Calculated results with some random noise added

Crystal, System, Functional, Remark, Result
α-Al2O3, Ga_Al-N_O pair, approximate HSE06, -, binding energy associated with Ga_Al(0) + N_O(+3) → Ga_Al–N_O(+3) -0.17 eV
monoclinic HfO2, W_Hf-V_Hf pair, approximate HSE06, W_Hf–v_Hf(-4) may not be converged; W_Hf–v_Hf can rearrange into a lower defect, -3/-4 level relative to the VBM 4.73 eV
4H-SiC, C occupying one Si site adjacent to Al at a site normally held by Si, approximate HSE06, -, binding energy for Al_Si(0) + C_Si(0) → Al_Si–C_Si(0) 0.51 eV
wurtzite GaN, Mn-on-Ga substitution and substitutional C on the Ga site side by side, approximate HSE06, -, "energy lowering upon pairing, C_Ga(+1) + Mn_Ga(-1) → C_Ga–Mn_Ga(0) 0.9 eV"